Values estimated by a neural network for materials that may not exist (not first-principles results).

| Crystal | Space group | Functional | Bulk modulus [GPa] |
|---|---|---|---|
| Cs₂AgSb | Cmcm | ML-r²SCAN+rVV10 | 16.5 |
| RaTeO4 | Pbcm | ML-r²SCAN+U | 73 |
| CuMn3Se4 | P-43m | ML-GGA-PBEsol | 55 |
| MgIrF₆ | R3̄ | ML-r²SCAN+rVV10 | 39.7 |
| Ta₂MnNb₃ZnPd₂ | Immm | ML-r2SCAN meta-GGA | 183 |
| LaRh4Sb2 | P42/mnm | ML-r2SCAN meta-GGA | 157 |
| VRhP | Pmn21 | ML-r2SCAN meta-GGA | 191 |
| HfAsPO₇ | P2₁/c | ML-r2SCAN meta-GGA | 71 |
| Tl5PbSi3 | R3m | ML-r2SCAN meta-GGA | 26.9 |
| K7Pd6Se12I | R3m | ML-r2SCAN meta-GGA | 26.1 |
| Li₂MgGa | R3̄m | ML-r2SCAN meta-GGA | 36.5 |
| SnPt₄Ta₁₂ | I4/m | ML-r2SCAN meta-GGA | 229 |
| Ga₃SnCN₃ | Cc | ML-r2SCAN meta-GGA | 173 |
| LaAsOS2 | P4/nmm | ML-r2SCAN meta-GGA | 59 |
| Ti₄TcFe₃ | P4/mmm | ML-r2SCAN meta-GGA | 195 |
| Al15Mo4WC8N2 | P2/m | ML-r2SCAN meta-GGA | 187 |
| Mg₃Fe | P2/c | ML-r2SCAN meta-GGA | 46.6 |
| Hf₁₁In₄ | P2/m | ML-r2SCAN meta-GGA | 109 |
| Sr₂Pd₆SiP | R3̄m | ML-r2SCAN meta-GGA | 105 |
| LiGa₂O₂N | P6₃/mmc | ML-r2SCAN meta-GGA | 158 |
| Sc6Zn5Sb | Cmmm | ML-r2SCAN meta-GGA | 81 |
| Mg₅Ti₂Nb₂C₃O₆ | P6₃/mmc | ML-r2SCAN meta-GGA | 207 |
| Rh₃Sn₂ | R3 | ML-r2SCAN meta-GGA | 165 |
| Ca₅(AsO₄)₃Cl | P6₃ | ML-r2SCAN meta-GGA | 76 |